Surrogate-model predictions

| Crystal | Symmetry | Case | Method | Remark | Result |
|---|---|---|---|---|---|
| rutile TiO2 | - | complex of phosphorus substituting for oxygen and the titanium vacancy | ML-predicted HSE06 | - | complex binding energy for total charge +3 4.01 eV |
| BeO | P63mc | diffusing Pt interstitials carrying total charge +2, wurtzite | ML-predicted HSE06 | - | migration energy 1.43 eV |
| zinc-blende ZnS | - | 0 state of the interstitial Ti atom | surrogate r2SCAN | - | kinetic barrier to long-range diffusion 1.08 eV |
| silicon | - | nearest-neighbour configuration of a single O interstitial and substitutional Cl on the Si site | estimated HSE06 | - | defect-pair binding energy for Cl_Si(0) + O_i(0) → Cl_Si–O_i(0) 0.81 eV |
| SiC | P63mc | 0 state of As interstitial, 4H | ML-estimated HSE06 | - | long-range migration barrier 1.86 eV |
| crystalline InGaZnO4, with Ga and Zn ordered in rows | - | complex of K at an interstitial site and Ag substituting for Ga at nearest-neighbour separation | ML-estimated HSE06 | shallow levels aren't counted | ε(0/-1) − E_V 1.08 eV |
| Al2O3 | R-3c | W migration by the interstitial mechanism, corundum, charge +6 | surrogate HSE06 | - | long-range migration barrier 4.9 eV |
| wurtzite ZnO | - | Cu on Zn's site next to interstitial Be | estimated HSE06 | - | binding energy with the Fermi level at the conduction band's bottom 1.59 eV |